Estimates, from a fitted model

Each compound, then its ML-estimated refractive index
KAg2PO4 (I-42m) 1.8
Al2Dy2O7Zn 1.9
K2Eu2Co2S3O15 1.7
Gd3TaO7 (C2221) 2.1
Na2Mg3Co3WO10 2.0
IF 2.1
MgNa2S8Sn3 2.3
CdF3H4N 1.5
Ba10Ga5AgN12 2.6
Pb2Sc1.04Nb0.96O6 2.5
N2H12NiBr4O2 1.7
LiMgI3 2.0
CdNi5ON6H5I 2.4
Cs0.7K2.3AlCl6 1.6
KMn0.04Cd0.96Br3 1.8
PrGeBO5 1.8
Ba2Li8SnS8 2.1
Mn0.98Fe0.0095Co0.0005Sn0.97Sc0.04Bi2O6 2.3
Cs2TeO4 1.6
Si2PSe3NO8 (P-1) 1.8
orthorhombic perovskite LuNdO3 2.1
AgBi1.5Sb0.5Te3I 4.8
Tl2Mg0.92Mn0.08S2O14H12 1.6
SnAs2O6F2 1.6
TaTl3O4 2.3
K2CaSiO4 1.6
ZnI2N4O12 1.8
Mn2O12Rb2Se3 1.7
BaFe2O3S 2.2
MgCd4Se5 (I-4) 2.4
SbSe0.97S0.03I 3.6
Ca3Si3As2O12 1.7